# Output of a DFT surrogate

ML-r²SCAN+U gives the (103) surface of FePa(PO4)2 [#2] an ionization potential of 5.14 eV.
ML-r²SCAN gives Pt-Y-Lu glass (36 at.% Y and 12 at.% Lu, balance Pt) (remark: a learned potential made the glass; the modulus is about 15% above a fully relaxed glass's) a modulus of elasticity of 75 GPa.
ML-r²SCAN predicts that SiO2 with an AlCu overlayer (remark: a learned potential made the glass) has a rigid work of separation of 0.53 J/m².
ML-r²SCAN predicts that a neutral vacancy on the Ca sublattice in ThCaSi [#194] (μ_Ca at the Ca-rich limit) has a formation energy of 0.91 eV.
ML-r²SCAN gives the (110) surface of CuIrPtSn [#216] a WF of 4.94 eV.
ML-r²SCAN+rVV10 gives Fr2SCl6 [Fm-3m] a hole eff. mass of 3.15 m_e.
ML-r²SCAN gives CaPt2P2 [#129] a bare plasma frequency ω_pl of 4.31 eV.
ML-r²SCAN gives the (001) surface of AgMnO4 [P21/c] an ionization potential of 7.16 eV.
an ML model of a dielectric-dependent hybrid + spin-orbit coupling predicts that a La0.5Bi0.5Al0.5Sc0.5O3/LaGaO3 heterostructure (substrate: PbHfO3(001)) (remark: this method failed a lab check) has a ΔE_c (second layer relative to the first layer) of 0.87 eV.
ML-r²SCAN with HSE06's shift predicts that titanium niobium tantalum oxide glass (Nb/(Ti+Nb+Ta) = 0.16, Ta/(Ti+Nb+Ta) = 0.12) (remark: a learned potential made the glass; this method failed a lab check) has an estimated Tauc gap of 4.06 eV.
ML-r²SCAN+rVV10 predicts that monolayer SnS on Bi(0001) has an unrelaxed W_sep of 0.38 J/m².
ML-r²SCAN+rVV10 gives the (10-1) surface of CrO2Br2 [#14] (from the bulk band edges) an ionization potential of 7.36 eV.
ML-r²SCAN+rVV10 gives 1L-GaSe/HfSiS an unrelaxed W_sep of 0.27 J/m².
ML-r²SCAN+rVV10 gives Sm3BeCrS7 [P63] (remark: without LO-TO splitting) a highest phonon wavenumber at q = 0 (without LO–TO splitting) of 547 cm^-1.
ML-r²SCAN+rVV10 with HSE06 band edges gives Cu(001) bonded to BaO(110) an electron injection barrier of 0.76 eV.
ML-HSE predicts that Al on Mg's site in MgCdZn2Te4 [I-42m] (remark: further charges may be stable) has an ε(0/+1) − E_v of 2.26 eV.
ML-r²SCAN gives the (010) surface of SrCr2O [#6] a γ_surf of 0.96 J/m².
ML-HSE predicts that Ge on P's site in Cs4Na4Mg8AsP7 [R3m] (remark: further charges may be stable) has an acceptor ionization energy (-1/0) of 0.76 eV.
ML-r²SCAN gives Al2O3 with a Ta3Al overlayer (remark: a learned potential made the glass; this method failed a lab check) an EWF of 3.80 eV.
ML-r²SCAN predicts that Fe3Rh12Cu [#123] has a bare plasma frequency ω_pl of 4.46 eV.
ML-r²SCAN with HSE06's shift gives tantalum hafnium boron oxide glass (Hf/(Ta+Hf+B) = 0.34, B/(Ta+Hf+B) = 0.06) (remark: a learned potential made the glass; this method failed a lab check) an estimated Tauc gap of 4.79 eV.
ML-r²SCAN gives Y3Al2Cu3As4Au3 [#194] an elastic shear modulus of 42.0 GPa.
ML-r²SCAN with HSE06 band edges gives F incorporated on the S sublattice in CZGS (Cu2ZnGeS4) [#121] (in the growth environment that most promotes this defect) (remark: further charges may be stable) a defect formation energy at mid-gap of 1.52 eV.
ML-r²SCAN predicts that Hf2Nb2AsNO6 [#2] has a B_0 of 182 GPa.